Surrogate-model predictions

We ran ML-predicted r²SCAN+rVV10 on hexagonal ZrNi₃ (101̄0) grown on orthorhombic CrB (021) and found that its work of separation per unit area is 5.47 J m⁻².